Machine-learning estimates, not calculations

* cubic LaPt₂(100) on top of orthorhombic CoGe₂(111): ML-estimated r²SCAN+rVV10 ideal work of separation 2.6 J/m^2
* fcc Ac(110) on top of hexagonal Ta₃AlC₂(0001): ML-estimated r²SCAN+rVV10 ideal work of separation 2.5 J/m^2
* Fd-3m YNi2(111) on Cmc21 BaZnF4(010): ML-estimated r²SCAN+rVV10 (remark: this method failed a lab check: work of separation) ideal work of separation 0.9 J/m^2
* cubic YZn(100) on top of orthorhombic ScAlN₂(100) [wurtzite (11-20)]: ML-estimated r²SCAN+rVV10 (remark: this method failed a lab check: work of separation) ideal work of separation 2.3 J/m^2
* tetragonal NbP(001) on top of tetragonal MnAl(201): ML-estimated r²SCAN+rVV10 ideal work of separation 3.8 J/m^2
* cubic RuAl(100) on top of β′-TaRu(111): ML-estimated r²SCAN+rVV10 ideal work of separation 6.4 J/m^2
* rock-salt HoS(100) on top of fcc Al(110): ML-estimated r²SCAN+rVV10 ideal work of separation 1.3 J/m^2
* tetragonal Pd₄Se(100) on top of antiperovskite Ti₃AlN(110): ML-estimated r²SCAN+rVV10 ideal work of separation 5.3 J/m^2
* Fm-3m HfO2(110) on I4/mmm Ba2ZrS4(001): ML-estimated r²SCAN+rVV10 ideal work of separation 0.7 J/m^2
* cubic Sc₃InN(110) on top of cubic CuI(110): ML-estimated r²SCAN+rVV10 (remark: this method failed a lab check: work of separation) ideal work of separation 1.7 J/m^2
* tetragonal MoSi₂(001) on top of rhombohedral NaYS₂(10-14): ML-estimated r²SCAN+rVV10 (remark: this method failed a lab check: work of separation) ideal work of separation 0.7 J/m^2
* P63/mmc La(0001) on C2/m TaAs2(10-1): ML-estimated r²SCAN+rVV10 ideal work of separation 2.7 J/m^2
* cubic FeCo(110) on top of cubic BaZrO₃(110): ML-estimated r²SCAN+rVV10 (remark: this method failed a lab check: work of separation) ideal work of separation 1.6 J/m^2
* cubic ThN(100) on top of bcc Li(110): ML-estimated r²SCAN+rVV10 ideal work of separation 1.3 J/m^2
* NaTl-type LiGa(111) on top of rhombohedral Bi₄Se₃(0001): ML-estimated r²SCAN+rVV10 ideal work of separation 1 J/m^2
* cubic MgAg(100) on top of zircon-type ZrSiO₄(110): ML-estimated r²SCAN+rVV10 (remark: this method failed a lab check: work of separation) ideal work of separation 1.1 J/m^2